Please note that all values here are machine-learned estimates of the indicated method's results, not actual calculations or measurements. Some random noise has been added.

The value we adopt for the estimated r²SCAN+rVV10 relaxed interfacial work of separation of the interface between Ag (111) and α-cristobalite-type SiO<sub>2</sub> (111) containing 2.9 atoms/nm² of B (remark: this method failed a lab check: a work of adhesion's change between two substrates) is 0.8 J m-2.
For reference, the estimated DFT-HSE06 E_b (energy released on pairing) for neutral pair from neutral constituents for a Zn–Mo defect pair (Znᵢ–Moᵢ) in zinc-blende GaP (F4̄3m) is about 0.79 eV.
Q: What is the estimated DFT-HSE06 association energy for neutral defects (> 0 is attractive) for the (In$_{\mathrm{Ge}}$–V$_{\mathrm{O}}$) defect complex in α-quartz germanium(IV) oxide (P3$_{1}$21)? A: about 3.18 eV.
With the estimated DFT-HSE06 functional, the binding energy (positive = bound) for neutral pair from neutral constituents for the Taᵢ–Oᵢ complex in alpha-aluminium oxide works out to 6.39 eV.
Estimated r²SCAN+rVV10 puts the interfacial work of separation (both surfaces relaxed, impurity retained by the one that binds it more strongly) for the Li (110)/ZnO (10-10) interface after the addition of Cr impurities at 6.0e14 cm⁻² (remark: this method failed a lab check: a work of adhesion's change between two substrates) at about 1.9 J m-2.
Q: What is the estimated DFT-HSE06 binding energy (positive if they attract) (between neutral defects) for N on Ge's site next to Nb on Si's site in zinc-blende SiGe (F-43m, an ordered alloy)? A: about 2.7 eV.
Evaluating the trapping energy (energy released when the neutral cluster binds one more neutral interstitial) for the Cl interstitial added to the vacancy-centred P2V cluster in diamond-cubic germanium (Fd-3m, #227) with estimated DFT-HSE06 gives 3.1 eV.
Entry for the Co (0001)/Ti-ended PbTiO<sub>3</sub> (100) boundary decorated with Si at 2/3 monolayer coverage (remark: not checked against measurements): estimated DFT-r2SCAN work of adhesion (energy per area to part the interface into relaxed surfaces, leaving the impurity where the energy is lower) = 0.7 J m-2.
Turning to nitrogen on the selenium site neighboring a chromium interstitial defect (N_Se–Cr_i) in 2H-WSe2, the estimated DFT-HSE06 E_bind (neutral defects, energy released on pairing) amounts to 2.0 eV.
In this work, the pairing energy for neutral pair from neutral constituents (energy released on pairing) for a pair made of the germanium vacancy and platinum in an interstitial position (V_Ge–Ptᵢ) in α-quartz germanium dioxide (P3₁21, trigonal) at the estimated DFT-HSE06 level is 8.5 eV.
This section concerns a single N atom replacing Si at the interface that SiGe (110) forms with LaSi<sub>2</sub> (remark: an idealized interface), whose bulk-to-interface segregation energy in estimated DFT-r2SCAN is -3.7 eV.
For the Au (111)/C49-type TiSi<sub>2</sub> (001) junction incorporating P at an areal density of 6.7 nm^-2 (remark: not checked against measurements), we find the estimated DFT-r2SCAN impurity-modified work of separation to be about 1.0 J m-2.
